Please note that all values here are machine-learned estimates of the indicated method's results, not actual calculations or measurements. Some random noise has been added.

Next is a vacancy–Cr defect pair (VZn–CrZn) in zinc telluride (ZnTe) (F-43m, no. 216), where ML-predicted DFT-HSE06 puts the binding energy (positive if they attract) (between neutral defects) at about 2.0 eV.
ML-predicted r2SCAN+rVV10 | the Bi(0001)/NbO(110) interface with boron at an areal density of 5.5 nm^-2 (remark: this method has passed no lab check, and failed one on pairs that react) | relaxed adhesion energy (work per area to split the interface, minimized over which surface keeps the impurity) | 1.1 J/m2
When the TiN(001)/CaF$_2$(110) interface with 6.0e14 oxygen atoms per square centimetre (remark: this method failed a lab check: a work of adhesion's change between two substrates) is treated with ML-predicted r2SCAN+rVV10, the work of adhesion (energy per area to part the interface into relaxed surfaces, leaving the impurity where the energy is lower) is about 0.93 J/m2.
The ML-predicted DFT-HSE06 prediction for the sequential binding energy (energy with which the preformed neutral cluster holds one further neutral interstitial) of a monovacancy with two B substituted in its first shell in germanium with an interstitial zinc atom attached is 4.50 eV.
For vanadium on Si's site next to interstitial Ag in zinc-blende SiGe (F-43m, an ordered alloy), we find the ML-predicted DFT-HSE06 binding energy of the complex (energy released on pairing) for neutral defects to be 2.06 eV.
